At the ML-r2SCAN+U level, LiFeF3 (Cmcm) shows a phonon free energy F_ph(100 K) of 50 meV per atom.

According to ML-r2SCAN+rVV10, Bi2GeSe4 (R-3m) has a phonon free energy F_ph(100 K) of 10 meV per atom.

At the ML-r2SCAN level, YGaO3 (Pnma) shows a phonon free energy F_ph(100 K) of 63 meV per atom.

At the ML-r2SCAN+U level, Ruddlesden-Popper K3Ni2F7 shows a phonon free energy F_ph(100 K) of 40 meV per atom.

At the ML-r2SCAN+U level, Er3Fe12C3O11F25 (P1) shows a phonon free energy F_ph(100 K) of 63 meV per atom.

At the ML-r2SCAN level, Ba3Nb5Sb3O23 (P-1) shows a phonon free energy F_ph(100 K) of 65 meV per atom.

At the ML-r2SCAN level, Ca3Mg2Al3InCu3 (I4mm) shows a phonon free energy F_ph(100 K) of 27 meV per atom.

At the ML-r2SCAN level, Li2HfF6 (P321) shows a phonon free energy F_ph(100 K) of 55 meV per atom.